Properties predicted by machine learning for real and hypothetical materials (not calculations):

- Sr₃Mn₂Zn₂Si (Cm): ML-r²SCAN plasma frequency 1.97 eV